Crystal  Space group  Case  Functional  Remark  Result
Li₃BiCl₆  P2₁/c, No. 14  -  ML-HSE06  -  predicted band gap 4.8 eV
Ag2TeO4  Fd-3m  (111) surface  ML-r2SCAN  -  work function 5.4 eV
P63/mmc InGaO3(0001) on P-3m1 Ac2O3(0001)  -  -  ML-r2SCAN+rVV10  this method failed a lab check  work of separation 1.5 J/m²
Zr₄Mn₃CdS₁₂  P-1, No. 2  Mnᵢ migration, ion charge: 3, path: the easiest  ML-r2SCAN+rVV10 on a learned potential's paths  -  migration barrier 1.3 eV
F-doped Ni at 650 K  -  -  ML-r2SCAN  -  free energy of segregation to grain boundaries -1.4 eV
CaBr₂ homobilayer  -  -  ML-r2SCAN+rVV10  this method failed a lab check  work of separation 0.17 J/m²
Cs₃La(PO₄)₂  P-3m1, No. 164  -  ML-r2SCAN  -  hole mass 8 m_e
Sr₃LaLuO₆  P4/m, No. 83  -  ML-r2SCAN+rVV10  -  energy of formation -3.3 eV per atom